Surrogate-model predictions

Fe(110) on CoSi(110) (FeSi structure) was studied in surrogate r²SCAN+rVV10 (remark: this method has passed no lab check, and failed one on pairs that react), where its work of separation equals 3.6 J/m^2.

Ir(111) on SrO-terminated cubic perovskite-type SrTiO$_3$(001) was studied in surrogate r²SCAN+rVV10 (remark: this method failed a lab check: a work of adhesion's change between two substrates), where its work of separation equals 0.96 J/m^2.

Ag(100) on HfS$_2$(0001) was studied in surrogate r²SCAN+rVV10 (remark: this method failed a lab check: work of separation), where its work of separation equals 0.79 J/m^2.

Within surrogate r²SCAN+rVV10, Mo$_3$Si(110) on tetragonal MoO$_2$(100) is found to have a work of separation of 2.82 J/m^2.